# ML-estimated Debye temperature θ_D of C1 Hg1 Nb1 Pr1 V1: 310 K
# ML-estimated compression modulus of Ge5S4Se: 35.6 GPa
# ML-estimated resistivity ρ of Nb2 Sb3: 230 μΩ·cm
# ML-estimated band gap of Hf2Tl6O13: 2.15 eV
# ML-estimated Debye temperature θ_D of Rh3Ge14: 393 K
# ML-estimated lattice constant of Cu3 Ge4 O12 Sr1 (Im-3): 0.819 nm
# ML-estimated enthalpy of formation of Cl4 Tl1 (P2_1/c): -0.71 eV atom⁻¹
# ML-estimated Debye temperature θ_D of ScFe0.1Os1.9: 323 K
# ML-estimated compression modulus of K0.5Li0.5F: 43.5 GPa
# ML-estimated band gap of I4 K1 Pb1 Rb1: 1.32 eV
# ML-estimated C44 of Cu2 Sr3: 10.6 GPa
# ML-estimated band gap of CuGa2S4: 1.64 eV
# ML-estimated band gap of Ba1 Ca1 S4 Si1: 3.65 eV
# ML-estimated thermal conductivity of Al1 K1 S2: 2.7 W/(m K)
# ML-estimated volume per atom of B2Fe2O7Rb2: 15.07 Å³
# ML-estimated hardness of B10 Cl29 Si4 Sm3: 0.95 GPa